Calculated results with some random noise added

Hf on Si's site next to Hf on Si's site in alpha-quartz SiO2 in P3221 was studied in approximate HSE06 hybrid DFT, where its Eb for Hf_Si⁰ + Hf_Si⁰ ⇌ (Hf_Si–Hf_Si)⁰ (> 0 is attractive) equals -0.47 eV.

A vacancy–lithium defect pair (V_Hf–Liᵢ) in monoclinic HfO₂ was studied in approximate HSE06 hybrid DFT (remark: the host may rearrange around v_Hf–Li_i(+1)), where its transition level ε(+1/-1) measured from the VBM equals 1.7 eV.

A silicon–vacancy defect pair (Si_Al–V_Al) in θ-Al₂O₃ was studied in approximate HSE06 hybrid DFT (remark: the host may rearrange around Si_Al–v_Al(+2); v_Al(+2) can rearrange into a lower defect; the host may rearrange around v_Al(+2)), where its Eb for EF at the VBM (> 0 is attractive) equals -1.03 eV.

Within approximate HSE06 hybrid DFT, an aluminum–vacancy defect pair (Al_B–V_B) in h-BN in P6₃/mmc, No. 194 (remark: Al_B–v_B(-3) has rearranged away from the named sites; Al_B–v_B(-3) may not be converged; some electrons of Al_B(-2) may be the host's own; v_B(-3) may not be converged; v_B can rearrange into a lower defect) is found to have an Eb for EF at the CBM (> 0 is attractive) of 1.36 eV.

An aluminum–antimony defect pair (Al_Si–Sb_Si) in diamond cubic Si in Fd3̄m, No. 227 was studied in approximate HSE06 hybrid DFT, where its Eb for neutral defects (> 0 is attractive) equals 1.87 eV.

A lithium–lithium defect pair (Li_Al–Li_Al) in 2H-AlN was studied in approximate HSE06 hybrid DFT (remark: the host may rearrange around Li_Al–Li_Al(0); Li_Al–Li_Al can rearrange into a lower defect), where its Eb for neutral defects (> 0 is attractive) equals 0.84 eV.

A nitrogen–vacancy defect pair (N_O–V_O) in bixbyite In₂O₃ was studied in approximate HSE06 hybrid DFT (remark: the host may rearrange around N_O–v_O(+6); N_O–v_O(+6) may not be converged; the host may rearrange around N_O–v_O(+4)), where its transition level ε(+6/+4) measured from the VBM equals 0.53 eV.

Within approximate HSE06 hybrid DFT, a magnesium–vacancy defect pair (Mg_Ga–V_Ga) in beta-Ga₂O₃ in C2/m, No. 12 (remark: Mg_Ga–v_Ga(-3) may not be converged; Mg_Ga–v_Ga can rearrange into a lower defect) is found to have a transition level ε(-2/-3) measured down from the CBM of 2.43 eV.

Within approximate r2SCAN meta-GGA, tin interstitial migration in garnet Y₃Al₅O₁₂ (+4 charge state) (remark: r2SCAN's barrier changed by -0.30 eV from the smaller supercell to the larger, so it may not be converged in the cell's size; In r2SCAN a form with the displaced host atom further from the guest, or the host further rearranged, lies up to 0.2 eV below the lowest compact form) is found to have a 3D migration barrier of 1.72 eV.

A boron–scandium defect pair (B_Si–Sc_Si) in 4H-SiC was studied in approximate HSE06 hybrid DFT, where its Eb for EF at midgap (> 0 is attractive) equals -0.57 eV.

Within approximate r2SCAN meta-GGA, argon interstitial migration in wurtzite GaN (neutral) is found to have a migration energy for two-dimensional diffusion in the (0 0 1) plane of 0.8 eV.

Within approximate HSE06 hybrid DFT, a magnesium–titanium defect pair (Mg_Hf–Ti_Hf) in ordered Hf₀.₅Zr₀.₅O₂ in Pc, No. 7 (an ordered alloy) (remark: the host may rearrange around Mg_Hf(0)) is found to have an Eb for Mg_Hf⁰ + Ti_Hf⁰ ⇌ (Mg_Hf–Ti_Hf)⁰ (> 0 is attractive) of 0.04 eV.